Estimates, from a fitted model

Similarly, the ML-estimated shear modulus G of Pd6Ga is 43 GPa.
Similarly, the ML-estimated fundamental band gap of ZnIn₂BaO₅ is 3.47 eV.
Re: ML-estimated fundamental band gap of Be2ScSbO6
It's 5.06 electron volts.
For Ca3Ta7O19, the room-temperature ML-estimated band gap energy is 4.9 eV.
Specification: ML-estimated band gap of Eu₂O₅S₂Ti₂, 1.3 eV
The ML-estimated C33 of N1.8O0.2 is close to 16.0 gigapascals.
The ML-estimated Debye temperature of PtS₂O₇ is usually quoted as 242 K.
Summary
Ti₀.₀₆Ta₀.₉₄C
ML-estimated electron work function: 3.6 electron volts
Inset: La₂Si₃O₉; ML-estimated melting temperature T_m = 1605 K.
Key facts about NaGaCu2O4
• ML-estimated band gap: 1.76 eV
The ML-estimated band gap of TlCeS₂ at room temperature is 2.4 eV.
Quick answer: Co₂LiP₂HO₈ has a room-temperature ML-estimated relative permittivity of 8.9.
Answer: the room-temperature ML-estimated total thermal conductivity of Ba₂Zn₀.₅Cd₀.₅P₂ is 1.3 W m⁻¹ K⁻¹.
If I recall correctly, GeH₂O₅Ti has an ML-estimated Debye temperature of 522 kelvin.
Ag₂CaSiS₄ (I222, #23) features an ML-estimated fundamental gap of 1.5 electronvolts.
Meanwhile, the ML-estimated electrical resistivity of RuLu₆Sb₂ is 100 microhm-centimetres.